According to ML-r2SCAN with HSE06's shift, amorphous Si54Sn10Se36 (remark: a learned potential made the glass; this method failed a lab check) has an estimated Tauc gap energy ET of 1.29 eV.

At the ML model of a learned potential level, melt-quenched amorphous Ge–As–Te–Se (58 at.% Ge, 15 at.% As, 8 at.% Te and 19 at.% Se) shows a density (d) of 4.88 g/cm3.

According to ML-r2SCAN+rVV10 with HSE06 band edges, AlF3 (11−20) (rhombohedral trifluoride structure) with a Ni (111) overlayer has an Ec − EF at the interface of 1.97 eV.

According to ML-r²SCAN, melt-quenched amorphous Ta-Si-Y-O-N (cation ratio Ta:Si:Y = 45:34:21, N/(N+O) = 0.29) (remark: a learned potential made the glass) has a formation energy E_f of -2.50 eV atom⁻¹.

According to ML-r2SCAN+rVV10, C4H8Cl2O (C2/c) has an estimated band gap Eg of 5.01 eV.

According to ML-r²SCAN, GaYGeTe (P-3m1) has a shear modulus of 14.0 GPa.

At the ML model of a dielectric-dependent hybrid+SOC level, AgTaO3/AgNbO3 on SrTiO3(001) (remark: this method failed a lab check) shows a band offset VBM(AgTaO3) − VBM(AgNbO3) of -0.26 eV.

At the ML-r2SCAN and HSE06 level, InGaBr3 (indium gallium bromide) (Pc) shows an ion-clamped dielectric constant of 4.24.

According to ML-r2SCAN+rVV10 with HSE06 band edges, Fm-3m K2SiF6(111) on R-3c Al2O3(0001), fit 2 has a band offset VBM(K2SiF6) − VBM(Al2O3) of -3.44 eV.

At the ML-r²SCAN level, Zr12Cu8Si4Ag3 (C2221) shows a formation energy of -0.38 eV atom⁻¹.

According to ML-r²SCAN, the La–Hf exchange defect in La2Hf2O7 (lanthanum hafnate) (Fd-3m) (charge: 0) has a defect formation energy E_form of a closely spaced antisite pair of 2.41 eV.

At the ML-r2SCAN+rVV10 with HSE06 band edges level, CaO (110) (rock salt structure) with a CuZn (110) overlayer shows an Ec − EF at the interface of 2.11 eV.

According to ML-r2SCAN+rVV10, intermetallic Na4PbBi3 (Pmma) has a shear modulus of 14.2 GPa.

At the ML-r²SCAN level, the Te–Fe exchange defect in Fe5Te4 (iron telluride) (I4/m) (charge: 0) shows a defect formation energy E_form of a closely spaced antisite pair of 3.31 eV.

According to ML-r2SCAN+rVV10, CaZrO3 (001) (orthorhombic perovskite structure) with an Al (001) overlayer (remark: this method failed a lab check) has a separation work of 1.32 J m-2.

According to ML-r²SCAN, intermetallic CoRh2Zn (Fm-3m) has a plasma energy ħω_p of 5.51 eV.